ML-r2SCAN+rVV10 gives boron selenide (#109) a DOS effective mass md* of the conduction band of 0.68 m₀. ML-r2SCAN+rVV10 predicts that α-W(111)/hexagonal NdGa2(10-12) has a work function of the film minus that of the substrate of 0.40 eV. ML-r²SCAN predicts that Ca1 Cu1 (#63) has a phonon free energy at 50 K of 23.6 meV atom⁻¹. ML-r2SCAN with HSE06 band edges gives the Ir/AlGaN2(0001) interface (remark: this method failed a lab check) a Schottky barrier to the valence band of 1.45 eV. ML-r²SCAN gives P4 Pt3 Ru1 Sc2 (#115) an atomization energy per atom of 5.41 eV/atom. ML-r2SCAN+rVV10 with HSE06 band edges predicts that monoclinic Y2Si2O7(110) covered by rhombohedral YOF(0001) has an electron barrier from the substrate into the film of 0.12 eV. ML-r²SCAN gives Ca1 Rh1 (#63) an imaginary relative permittivity (2nk) at 633 nm of 16.7. ML-r2SCAN shifted to the HSE06 gap with spin–orbit coupling gives Ba2 Ge3 Te12 Tl6 Zn1 (#8) a n(589 nm) of 3.89.